Task: estimate the ML-r2SCAN result for La4In2Cu8SnRh12 (P4/mmm).
Answer: reflectance (550 nm) 54.0 %

Q: What does ML-r2SCAN give for SrYGeIn (F-43m)?
A: The reflectance (550 nm) is 55.7 %.